# Approximate values from a learned model

We ran ML-DFT-r2SCAN on tetragonal LiGa(SeO3)2 (I-42d, No. 122) and found that its electron effective mass m* is 2.52 m₀. When TiF4 (P42/m) is calculated with ML-DFT-r2SCAN (remark: without LO-TO splitting), the maximum zone-center phonon frequency (no LO-TO splitting) is 748 1/cm. We ran ML-r²SCAN+rVV10 with HSE06 band edges on P63/mmc Mg(0001) on F-43m CdS(110) (remark: this method failed a lab check) and found that its barrier height ΦBn is -0.05 eV. We ran ML-DFT-r2SCAN on the (110) surface of CaLa2Se4 (I-42d) and found that its O adsorption energy (r2SCAN) is 0.31 eV. We ran ML-r²SCAN with HSE06 band edges on the point defect Sc_Hf in triclinic Hf3ZrO8 (P1, No. 1) (at the defect's most favorable μ limit) (remark: further charges may be stable) and found that its formation energy ΔEf with the Fermi level at the center of the bandgap is -0.22 eV. When a-Hf0.52Ta0.32Ba0.16O2 is calculated with ML-r²SCAN+rVV10 (remark: a learned potential made the glass), the modulus of elasticity in tension is 102 GPa. When tetragonal NpNb2PtC2 (112) (P4/mmm, No. 123) is calculated with an ML model of the study of adsorption in HSE06+D4 (starting from r²SCAN's structures), the O* adsorption energy ΔE_ads (hybrid DFT, HSE06+D4) is -2.27 eV. When monoclinic IrZnGe (C2/m, No. 12) is calculated with ML-DFT-r2SCAN, the E_f is -0.24 eV atom⁻¹.